ML estimates.

compound, method, remark, electron barrier [eV]
ML gallium(II) sulfide supported on zirconium silicon telluride, ML-r²SCAN+rVV10 with HSE06 band edges, this method failed a lab check, 1.33
ML hafnium diselenide supported on titanium(11-20), ML-r²SCAN+rVV10 with HSE06 band edges, this method failed a lab check, 0.40